Surrogate-model predictions for materials that may not exist:

Al$_5$Zr$_5$Pt$_2$ in Pmmn, no. 59 | ML-r²SCAN | plasma energy 2.58 eV
Sr$_2$Ir$_6$InSi in C2/m, no. 12 | ML-r²SCAN | plasma energy 2.38 eV
Mg$_2$Ru$_2$Si in P4/mbm, no. 127 | ML-r²SCAN | plasma energy 3.19 eV
Ca$_6$SbAsNO in P4/nmm, no. 129 | ML-r²SCAN | plasma energy 2.36 eV